# Output of a DFT surrogate for materials that may not exist

At the ML-r2SCAN+rVV10 level, CdHgSe2 [Pna21] shows a mean electron mass of 0.057 m_e.
At the ML-HSE06 level, CuRhP2S6 [P-1, No. 2] shows a predicted band gap of 1.84 eV.
At the ML-r2SCAN+rVV10 level, amorphous Si43Zn36Ni21 oxide (remark: a learned potential made the glass) shows a density of 3.77 g/cm³.
According to ML-r2SCAN+rVV10, Ta2Se/ML PdS2 has a unrelaxed work of separation of 0.33 J/m².